ML estimates for known or invented materials (not calculations).

## CdNaCl3 (space group No. 12)
ML-DFT-r2SCAN results
E_f: -1.66 eV/atom

## Pb2FeHf4C2 (space group No. 160), (11-20) surface
ML-DFT-r2SCAN results
work function φ: 3.74 eV

## Ba2Cu2In (space group Cmmm), (001) surface
ML-DFT-r2SCAN results
surface energy: 0.54 J/m2

## ZnB2SnO6 (space group No. 146), interstitial Zn (Zn_i) diffusion, ion charge: 2, path: the easiest
ML-HSE06 on a learned potential's paths results
diffusion barrier: 1.22 eV

## bilayer FeCl3 (group 12)
ML-r2SCAN+rVV10 results
remark: this method failed a lab check
energy per unit area required to separate the layers: 0.192 J/m2

## Hf3Si2 on AlN(000-1)
ML-r2SCAN with HSE06 band edges results
remark: this method failed a lab check
Φ_Bn: 2.38 eV

## Tm3Ag4Si4 (space group Immm)
ML-DFT-r2SCAN results
modulus of rigidity (G): 64 GPa

## ZrTi3N3 (space group Cm), (010) surface
ML-DFT-r2SCAN results
work function φ: 2.97 eV

## Zn(10-10)/ML PbI2 contact
ML-r2SCAN+rVV10 results
unrelaxed work of separation W_sep: 0.25 J/m2

## CuCaF4 (space group No. 30), calculated at 300 K
ML-DFT-r2SCAN results
phonon thermal conductivity of the isotopically pure crystal: 2.44 W/m·K

## TiIrAu (space group C2/m)
ML-DFT-r2SCAN results
estimated bandgap: 0.00 eV

## AgMg(110) on SnO2(101) (rutile structure)
ML-r2SCAN+rVV10 with HSE06 band edges results
Φ_Bn: -0.29 eV

## Sr2PbO8H8 (space group No. 14)
ML-DFT-r2SCAN results
static relative permittivity: 9.4

## FeTeS (space group P3m1)
ML-r2SCAN+rVV10 results
estimated bandgap: 0.00 eV

## Co4YSr3 (space group No. 217)
ML-DFT-r2SCAN results
Drude plasma frequency: 1.89 eV

## V3HfSr3Sb (space group No. 10)
ML-DFT-HSE06 results
estimated bandgap: 0.00 eV

## bilayer V2Te2O7F2
ML-r2SCAN+rVV10 results
remark: this method failed a lab check
energy per unit area required to separate the layers: 0.795 J/m2

## Rh21Ru3Os4V4 (space group No. 166)
ML-DFT-r2SCAN results
modulus of rigidity (G): 174 GPa

## Cr4BiNi3O16 (space group No. 115)
ML-r2SCAN+U results
estimated bandgap: 0.00 eV

## Y(0001)/MgF2(100) interface
ML-r2SCAN+rVV10 with HSE06 band edges results
Φ_Bn: 1.81 eV

## Tm(0001)/KAs(001) stack
ML-r2SCAN+rVV10 with HSE06 band edges results
remark: this method failed a lab check; 4f levels left out
Φ_Bn: 0.61 eV

## CuV2Se4 (space group Fd-3m), (211) surface
ML-DFT-PBEsol results
surface energy: 0.65 J/m2

## TcCuCsBr6 (space group No. 149)
ML-r2SCAN+rVV10 results
electron effective mass: 6.8 m₀

## film of AlP(110) on ScNiBi(110)
ML-r2SCAN+rVV10 with HSE06 band edges results
band offset VBM(film) − VBM(substrate): -1.64 eV

## Hf2ON2 (space group No. 15), V_N center
ML-r2SCAN with HSE06 band edges results
remark: further charges may be stable
acceptor ionization energy (0/1−): 3.27 eV

## V2Mn3Sr2P6F46 (space group No. 2)
ML-r2SCAN+U+rVV10 results
estimated bandgap: 1.29 eV

## Ga3SrSb9O19 (space group No. 194)
ML-r2SCAN+U results
estimated bandgap: 3.15 eV

## AlZn3NaSe5 (space group No. 19), calculated at 300 K
ML-r2SCAN+rVV10 results
phonon thermal conductivity of the isotopically pure crystal: 2.55 W/m·K

## Bi14O24Te (space group No. 8), Be_Bi center
an ML model of the study of a defect (r2SCAN, against HSE06's band edges) results
remark: further charges may be stable
E_f(defect) at E_F = (E_V + E_C)/2 for the most favorable chemical potentials: 1.48 eV

## monolayer ZrS3 on VS2
ML-r2SCAN+rVV10 with HSE06 band edges results
remark: this method failed a lab check
Φ_Bn: 0.95 eV

## Al2MgSiN4 (space group No. 7), calculated at 300 K
ML-DFT-r2SCAN results
phonon thermal conductivity of the isotopically pure crystal: 102 W/m·K

## Ir(001)/YTaO4(−111) interface
ML-r2SCAN+rVV10 with HSE06 band edges results
Φ_Bn: 2.42 eV